Neural-network predictions for possibly hypothetical materials

We ran ML-DFT-HSE06 on Sr3Sc2Te2S4 (space group R-3m) and found that its high-frequency relative permittivity is 6.01. We ran ML-DFT-r2SCAN on Zr$_{3}$V$_{2}$Cu$_{3}$Ir$_{3}$Pt$_{3}$ (space group No. 2) and found that its formation energy from the elements is -0.67 eV/atom.